Predictions of a model fitted to DFT for materials that may not exist (not simulated directly)

Crystal; Space group; Functional; ΔEf [eV per atom]
MnH2Br4; C2/m, #12; ML-r²SCAN+U+rVV10; -0.7